# A fitted model's guesses for materials that may not exist

- Ga4 In1 S5 Sc2 Te3 [P-1, No. 2], neutral In-site vacancy (V_In), In-rich: ML-r2SCAN+rVV10 defect formation energy 0.7 eV
- Au1 P1 Pt5 [P4/mmm, No. 123], neutral Pt-site vacancy (V_Pt), Pt-rich: ML-DFT-r2SCAN defect formation energy 0.5 eV
- Al2 W1 [P6222, No. 180], neutral W-site vacancy (V_W), W-rich: ML-DFT-r2SCAN defect formation energy 1.7 eV
- Hf1 S8 W4 [F-43m, No. 216], neutral S-site vacancy (V_S), S-rich: ML-r2SCAN+rVV10 defect formation energy 3.8 eV
- Ge1 Te3 Zr4 [Cmmm, No. 65], neutral Te-site vacancy (V_Te), Te-rich: ML-r2SCAN+rVV10 defect formation energy 3.7 eV
- Cd1 Si1 Te4 V2 [I-42m, No. 121], neutral vanadium-site vacancy (v_V), V-rich: ML-DFT-r2SCAN defect formation energy 1.4 eV
- Cu1 F7 In1 Na2 [C2/c, No. 15], neutral F-site vacancy (V_F), F-rich: ML-DFT-r2SCAN defect formation energy 3.9 eV
- LaTa7O19 [Amm2], neutral La vacancy, La-rich: ML-DFT-r2SCAN defect formation energy 13.3 eV
- Co1 In1 Ir1 Zr1 [F-43m, No. 216], neutral Ir-site vacancy (V_Ir), Ir-rich: ML-DFT-r2SCAN defect formation energy 1.8 eV
- ordered Ba0.25Sr0.75TiO3 [P4/mmm, No. 123], neutral Ba-site vacancy (V_Ba), Ba-rich: ML-DFT-r2SCAN defect formation energy 9.1 eV
- Hf8W3N4O35 [P-1], neutral O vacancy, O-rich: ML-r2SCAN+rVV10 defect formation energy 1.1 eV
- LaScIn6 [P4/mmm], neutral In vacancy, In-rich: ML-DFT-r2SCAN defect formation energy 0.7 eV
- Cu1 Ti1 V2 [P4mm, No. 99], neutral Cu-site vacancy (v_Cu), Cu-rich: ML-DFT-r2SCAN defect formation energy 1.5 eV
- O6 Pd1 Rh2 Zn1 [Amm2, No. 38], neutral O-site vacancy (V_O), O-rich: ML-DFT-r2SCAN defect formation energy 2.4 eV
- Sr2Fe4CuSb3 [P-4m2], neutral Fe vacancy, Fe-rich: ML-DFT-r2SCAN defect formation energy 0.0 eV
- Ba3 Ni8 Rh6 Y8 [Ama2, No. 40], neutral Ni-site vacancy (V_Ni), Ni-rich: ML-DFT-r2SCAN defect formation energy 0.3 eV
- ordered Mg0.25Hg0.75Se [I-42m, No. 121], neutral Se-site vacancy (V_Se), Se-rich: ML-r2SCAN+rVV10 defect formation energy 1.8 eV
- Ge1 O16 Ru7 [Immm, No. 71], neutral O-site vacancy (V_O), O-rich: ML-DFT-r2SCAN defect formation energy 3.6 eV
- Ta2FeS6 [Amm2], neutral S vacancy, S-rich: ML-r2SCAN+rVV10 defect formation energy 1.9 eV
- Na6 O6 W1 [C2/m, No. 12], neutral O-site vacancy (V_O), O-rich: ML-r2SCANh defect formation energy 5.6 eV
- Gd2 O2 Ti1 [I4/mmm, No. 139], neutral O-site vacancy (V_O), O-rich: ML-DFT-r2SCAN defect formation energy 6.6 eV
- Ga9 La3 Pt2 [Immm, No. 71], neutral Ga-site vacancy (V_Ga), Ga-rich: ML-DFT-r2SCAN defect formation energy 1.0 eV
- V9Sb7O32 [P-1], neutral O vacancy, O-rich: ML-r2SCAN+U defect formation energy 3.1 eV
- Ag2 Ge1 K2 Se4 [P1, No. 1], neutral Se-site vacancy (V_Se), Se-rich: ML-r2SCAN+rVV10 defect formation energy 1.5 eV
- Ca1 F1 P1 Zn1 [P4/nmm, No. 129], neutral Ca-site vacancy (V_Ca), Ca-rich: ML-DFT-r2SCAN defect formation energy 5.4 eV
- Bi4 Cu2 O1 [Fd-3m, No. 227], neutral O-site vacancy (V_O), O-rich: ML-DFT-r2SCAN defect formation energy 2.5 eV
- Mg2ZnN2 [R-3m], neutral N vacancy, N-rich: ML-DFT-r2SCAN defect formation energy 2.1 eV
- Co1 Ge1 Th1 [P63/mmc, No. 194], neutral Th-site vacancy (V_Th), Th-rich: ML-DFT-r2SCAN defect formation energy 3.7 eV
- eringaite (Ca3Sc2Si3O12), neutral Si-site vacancy (V_Si), Si-rich: ML-DFT-r2SCAN defect formation energy 13.8 eV
- Ag2 F1 Si2 [I4/mmm, No. 139], neutral Si-site vacancy (V_Si), Si-rich: ML-DFT-r2SCAN defect formation energy 0.3 eV
- Cu1 Ge1 Zr1 [I4/mmm, No. 139], neutral Ge-site vacancy (V_Ge), Ge-rich: ML-DFT-r2SCAN defect formation energy 3.1 eV
- N3 Nb4 Sb1 [P63/mmc, No. 194], neutral N-site vacancy (V_N), N-rich: ML-DFT-r2SCAN defect formation energy 1.7 eV